Calculated results with some random noise added

compound & space group & system & theory & remark & result \\
\hline
zinc-blende BAs & - & Ta on interstitial sites, q = +1 & approximate r2SCAN & - & migration enthalpy (in all three dimensions) 2.71 eV \\
SnO2 & P42/mnm & La(Sn) diffusing via V(Sn), q = -5, rutile & approximate r2SCAN & The guest and the vacancy have formal charges of one sign, so they may repel, and be kept together only by the definition & energy barrier for diffusion (excluding formation) (along [0 0 1]) 4.28 eV \\
In2O3 & Ia-3 & migration of interstitial molybdenum, bixbyite, charge +3, unpaired electrons: 3 & approximate r2SCAN & At the lowest form or the saddle a carrier is only weakly bound, and spreads over much of the supercell & migration enthalpy (in all three dimensions) 2.18 eV \\
α-Al2O3 & - & Si in interstitial configuration with charge +4 & approximate HSE06 & r2SCAN's barrier changed by +0.51 eV from the smaller supercell to the larger, so it may not be converged in the cell's size & migration energy (in all three dimensions) 2.68 eV \\
InP & F-43m & Sn_int^0, zinc-blende & approximate HSE06 & - & diffusion barrier (in all three dimensions) 1.07 eV \\
wurtzite ZnO & - & Zr_i in the +4 charge state & approximate HSE06 & In r2SCAN another form that isn't compact lies up to 0.4 eV below the one that the barrier counts from & long-range migration barrier (within the (0 0 1) plane) 1.47 eV \\
SiC & F-43m & Co migration by the interstitial mechanism, 3C, charge 0, unpaired electrons: 1 & approximate r2SCAN & - & migration barrier (in all three dimensions) 2.6 eV \\
CdTe & - & Fe(i) carrying total charge +1, zinc-blende, unpaired electrons: 3 & approximate r2SCAN & The search reached its limit of time before it had tried every likely hop, so a lower path is likelier than usual & hopping barrier for long-range diffusion (in all three dimensions) 0.22 eV \\
bixbyite Sc2O3 & - & Ni_int, q = +2, unpaired electrons: 2 & approximate HSE06 & - & energy barrier for diffusion (excluding formation) (in all three dimensions) 2.42 eV \\
bcc Ta & - & Mn_Ta–V_Ta complex & approximate r2SCAN & - & migration barrier (in all three dimensions) 1.43 eV \\
zircon, ZrSiO4 & - & Zn atom at an interstitial site [+2] & approximate r2SCAN & - & migration enthalpy (along [0 0 1]) 0.07 eV \\
wurtzite GaN & - & +2 state of interstitially diffusing Mg & approximate r2SCAN & - & migration enthalpy (in all three dimensions) 2.25 eV \\
SrTiO3 & - & interstitial Zn with charge +2, tetragonal & approximate HSE06 & - & rate-limiting migration barrier (in all three dimensions) 0.44 eV \\
zinc-blende AlAs & - & vacancy-assisted S on As sites (with V_As) [-2] & approximate r2SCAN & - & kinetic barrier to long-range diffusion (in all three dimensions) 2.88 eV \\
ZrO2 & - & H interstitial in the +1 charge state, tetragonal & approximate HSE06 & - & long-range migration barrier (in all three dimensions) 1.04 eV \\
BN & F-43m & Ga_B bound to a nearest-neighbour B vacancy with charge -3, zinc-blende & approximate r2SCAN & - & energy barrier for diffusion (excluding formation) (in all three dimensions) 3.45 eV \\